Machine-learning estimates, not calculations

Task: estimate the ML-estimated HSE06 result for an interstitial Cr atom and substitutional P on the N site on neighbouring sites in α-GaN.
Answer: binding energy (attraction positive) for P_N(0) + Cr_i(0) → P_N–Cr_i(0) 0.38 eV